Machine-learning estimates, not calculations

1. zinc-blende SiC, Ga replacing Si neighboring a Cr interstitial defect: ML-predicted HSE (remark: shallow levels aren't counted) double donor level (+2/+1) below Ec 1.47 eV
2. monoclinic HfO2 in P21/c, Mo on Hf's site next to interstitial Fe: ML-estimated HSE binding energy of the complex (positive means attraction) for Mo_Hf (q = 0) + Fe_i (q = +1) -> (Mo_Hf–Fe_i) (q = +1) 0.31 eV
3. quartz (SiO2) in P3221, #154, Mg replacing Si neighboring a native O interstitial: surrogate HSE binding energy of the complex (positive means attraction) for neutral pair from neutral constituents 2.5 eV